Q: What does ML-DFT-r2SCAN give for the (001) surface plane of tetragonal Rh₄Si₂Ga₃ (#139)?
A: The electron work function is 3.98 eV.

Task: estimate the ML model of the study of a defect (r2SCAN+rVV10, against HSE06's band edges) result for Pt on Mg's site in Mg2ZnTe3 (Cc) (remark: further charges may be stable).
Answer: mid-gap defect formation energy in the most favourable chemical-potential limit 2.00 eV